Surrogate-model predictions

Ni₃Se₂(101̄1) [R32] deposited on LiRhO₂(101̄4) [R3̄m] was studied in ML-estimated r²SCAN+rVV10 (remark: this method failed a lab check: work of separation), where its work of separation equals 1.5 J/m². Within ML-estimated r²SCAN+rVV10, B₁₃C₂(011̄2) [R3̄m] deposited on Si₃Ge(112) [P4̄m2] [diamond structure (110)] (remark: this method failed a lab check: work of separation) is found to have a work of separation of 3.1 J/m².